## Sc2(CO3)3 [I213]
ML-DFT-r2SCAN results
estimated E_gap: 5.26 eV

## BN(0001) (layered boron nitride type)/Nb(110) interface
ML-r2SCAN+rVV10 with HSE06 band edges results
n-SBH: 2.60 eV

## cubic BaZrO3(100) contacted by cubic LaSb(100)
ML-r2SCAN+rVV10 with HSE06 band edges results
remark: this method failed a lab check
n-SBH: 0.79 eV

## MgAlVS4 [Imma]
ML-r2SCAN, over all directions results
effective mass of electrons: 1.34 m_e

## Ir [Fm-3m], Ge in dilute solid solution
ML-DFT-r2SCAN results
E_sol relative to the pure solute element: 0.46 eV

## cubic YZn(100)/triclinic HfZrO4(001) [baddeleyite (001)] stack
ML-r2SCAN+rVV10 results
remark: this method failed a lab check
work of separation W_sep: 2.42 J/m2

## SiO2/HfO2 (amorphous, oxide dipole layer with Ga/P = 75/25)
ML-DFT-r2SCAN results
remark: a learned potential made the glass; this method failed a lab check; the HfO2 is largely crystalline
ΔV_th: -0.002 V

## La2Mg5Sn6Au7 [Cmcm]
ML-DFT-r2SCAN results
plasma frequency: 3.20 eV

## RbAlI4 [P21/c], (011) surface
ML-r2SCAN+rVV10 results
E_surf: 0.12 J/m2

## AgAuO2 [P21/c], hydrogen interstitial defect
ML-r2SCAN with HSE06 band edges results
remark: further charges may be stable
(+/0) CTL above the VBM: 1.74 eV

## BL Mg2NiO2Br2
ML-r2SCAN+rVV10 results
remark: this method failed a lab check
ideal work of separation: 0.260 J/m2

## Pt(111) on MoSi-ended Mo3Si(001) (A15 structure)
ML-r2SCAN+rVV10 results
remark: this method failed a lab check
work of separation W_sep: 4.65 J/m2

## Zr3Cr3MoPd3O20 [P42nm]
ML-DFT-r2SCAN results
estimated E_gap: 0.12 eV

## Y0.7Zr0.3O1.65 on top of GaN
ML-r2SCAN with hybrid band edges results
remark: a learned potential made the glass; this method failed a lab check
electron barrier height: 1.48 eV

## Ca3VN3 [Cmcm], germanium replacing nitrogen
ML-DFT-HSE06 results
remark: further charges may be stable
(+/0) CTL above the VBM: 0.31 eV

## La5Si2As2 [Cmce]
ML-DFT-r2SCAN results
plasma frequency: 1.77 eV

## Lu3Tc deposited on HfSiO4
ML-DFT-r2SCAN results
remark: a learned potential made the glass
rigid work of separation: 2.89 J/m2

## Pm-3m TbZn(100) on F-43m CdTe(110)
ML-r2SCAN+rVV10 with HSE06 band edges results
remark: this method failed a lab check; 4f levels left out
n-SBH: 0.03 eV

## cubic ZrO2(110) contacted by cubic ScPt3(110)
ML-r2SCAN+rVV10 with HSE06 band edges results
remark: this method failed a lab check
n-SBH: 1.56 eV

## MgCdS2 [R-3m]
ML-DFT-r2SCAN results
effective mass of electrons: 0.33 m_e

## Ac2CuBiSe4S [Pnma]
ML-r2SCAN+rVV10 results
static dielectric constant κ: 29.0

## SrPdP2O7 [Imma]
ML-DFT-r2SCAN results
static dielectric constant κ: 7.4

## a-Al0.53Hf0.38Y0.09O1.69
ML-r2SCAN+rVV10 results
remark: a learned potential made the glass
Young's modulus E: 148 GPa

## Mn5PtSi2 [P-4m2]
ML-DFT-PBEsol results
G-modulus: 112 GPa